These calculated values have been blurred a little, so none is exact.

The approximate HSE06 hybrid DFT value of the E_seg (from bulk Si) for the Si/Si0.75Ge0.25(001) heterostructure with N replacing an interfacial Ge or Si atom (1.66·10¹⁴ at./cm²) (remark: another sort of site lies lower; the alloy is an ordered stand-in; a nearly equal site gives another shift) is -0.16 eV.
Approximate r2SCAN meta-GGA puts the E_seg (from bulk Si) for the Si0.5Ge0.5/Si(001) heterostructure with an interfacial Ge or Si atom replaced by Sn (1.69·10¹⁴ at./cm²) (remark: the alloy is an ordered stand-in) at -0.03 eV.
Approximate r2SCAN meta-GGA | Te_N at the AlN/GaN(0001) interface (2.85·10¹⁴ at./cm²) | interfacial segregation energy relative to bulk GaN | about 0.1 eV
If you need the interfacial segregation energy relative to bulk Si0.5Ge0.5 for Cu as an interstitial at the interface of Si0.5Ge0.5 on Si(111) (1.95×10¹⁴ per cm²) (remark: another sort of site lies lower; the alloy is an ordered stand-in), approximate HSE06 hybrid DFT gives about -0.1 eV.
According to approximate HSE06 hybrid DFT, the interfacial segregation energy relative to bulk GaAs for Sb_As at the Al0.5Ga0.5As/GaAs(001) interface (1.56·10¹⁴ at./cm²) equals about 0.00 eV.
